# Neural-network predictions for known or invented materials

Calculations on a film of orthorhombic CuSe2(101) on rhombohedral GeTe(11-20) with ML-r²SCAN+rVV10 with HSE06 band edges (remark: this method failed a lab check) yield a p-SBH of -0.11 eV.